Surrogate-model predictions

Task: estimate the ML-HSE result for Si-site vanadium next to Si-site vanadium in 4H-SiC in P63mc (remark: shallow levels aren't counted).
Answer: (−1/0) thermodynamic transition level above the valence band edge 2.03 eV

Task: estimate the ML-estimated HSE result for Fe on In's site next to Zr on In's site in zinc-blende InP in F-43m (remark: shallow levels aren't counted).
Answer: (0/+1) thermodynamic transition level above the valence band edge 0.4 eV